Learned estimates of DFT results (not simulated directly).

With ML-r²SCAN, we obtain for a-Ta₂O₅-BaO-Al₂O₃-ZnO (molar ratio 48:32:12:8) (remark: a learned potential made the glass) a static relative permittivity of 15.
Calculations on amorphous Hf79Zr10Al6Si5 oxynitride with 50% N with ML-r²SCAN (remark: a learned potential made the glass) yield a static relative permittivity of 24.
Calculations on a-Si₀.₂C₀.₁₄N₀.₁₄H₀.₅₂ (ρ = 1.943 g/cm³) with ML-r²SCAN (remark: a learned potential made the glass) yield a static relative permittivity of 5.3.
With ML-r²SCAN, we obtain for a-HfO₂-B₂O₃-Ta₂O₅ (molar ratio 66.7:20.7:12.7) (remark: a learned potential made the glass) a static relative permittivity of 14.